* Ba57N43 glass: ML-r2SCAN (remark: a learned potential made the glass) mass per unit volume 5.15 g/cm^3
* AlBO3 (No. 119): ML-r2SCAN orientation-averaged linear expansion coefficient α(300 K) 4.0 ×10⁻⁶ K⁻¹
* V4SnTl3O16 (No. 25): ML-r2SCAN Drude plasma energy ħΩ_p 1.29 eV
* SnAuMg2(1 1 1) slab (No. 25): ML-r2SCAN surface energy γ 0.61 J m-2
* Hf2Au on InAs(001): ML-r2SCAN with HSE06 band edges (remark: this method failed a lab check) Ec − EF at the interface -0.48 eV
* P-4m2 InGaP2(100) [zincblende (110)] on Fm-3m InTe(110), fit 2: ML-r2SCAN+rVV10 (remark: this method failed a lab check) work of separation 0.78 J m-2
* MoNi4 contact to Ge(111): ML-r2SCAN interfacial energy 0.22 J m-2
* ScPt(111) on a Sb2Se3(100) substrate: ML-r2SCAN+rVV10 (remark: this method failed a lab check) work of separation 1.89 J m-2